Formula & Space group & Method & Remark & Result \\
\hline
Ca(111) on TaB(101) (CrB structure) & - & ML-r²SCAN+rVV10 & this method failed a lab check & ideal work of separation (W_sep) 2.26 J/m^2 \\
CsSmAs4O12 & C2/c & ML-DFT (r2SCAN) & - & ΔHf -1.82 eV per atom \\
tetragonal BPO₄(100) deposited on cubic YNiBi(110) & - & ML-r²SCAN+rVV10 with HSE06 band edges & - & valence band offset of BPO₄ with respect to YNiBi -6.97 eV \\
SrLaGeRuO₆ & P1 & ML-hybrid DFT (HSE06) & - & electronic dielectric constant 5.13 \\